{"formula": "Y₃LaBaSi₃O₁₃", "sg": "P3̄, No. 147", "case": "(112̄0) surface plane", "xc": "ML-DFT-r2SCAN", "γ_surf [J/m^2]": 1.2}
{"formula": "TaI4", "sg": "C2/m", "case": "(31-2) surface", "xc": "ML-r²SCAN+rVV10", "γ_surf [J/m^2]": 0.2}
{"formula": "intermetallic BaPt₃Ga₂", "sg": "P6/mmm, No. 191", "case": "(0001) surface plane", "xc": "ML-DFT-r2SCAN", "γ_surf [J/m^2]": 1.2}
{"formula": "neodymium yttrium copper silicide Nd₃YCu₁₃Si₇", "sg": "R3, No. 146", "case": "(011̄2) surface plane", "xc": "ML-DFT-r2SCAN", "γ_surf [J/m^2]": 1.4}